## Ta₂MnNiIr₂Al₂ (space group P4̄m2, tetragonal)
ML-r2SCAN results
predicted band gap: 0.00 eV

## Ca4BiBaS2 (space group P2/m)
ML-r2SCAN results
predicted band gap: 0.00 eV

## Ba₂CuInS₄ (space group C222, orthorhombic)
ML-TASK results
predicted band gap: 2.16 eV

## Mg2Zn6Co12NiGe3 (space group P2)
ML-r2SCAN results
predicted band gap: 0.00 eV

## Ta₃SbS₆ (space group R3m, rhombohedral)
ML-r²SCAN+rVV10 results
predicted band gap: 0.00 eV

## Sc₂Cu₂Ga₃ (space group Cmcm, orthorhombic)
ML-r2SCAN results
predicted band gap: 0.00 eV

## TiCd4Ge7O20 (space group P-1)
ML-r²SCAN+rVV10 results
predicted band gap: 2.77 eV

## Bi₂AsO₃ (space group P3̄m1, trigonal)
ML-r²SCAN+rVV10 results
predicted band gap: 0.00 eV